Predictions of a model fitted to DFT for real and hypothetical materials (not calculations)

Calculations on amorphous GaSiAsS (atomic ratio Ga:Si:As:S = 11:11:28:50) with ML-HSE (remark: a learned potential made the glass) yield an estimated E_g excluding tail states of 2.43 eV.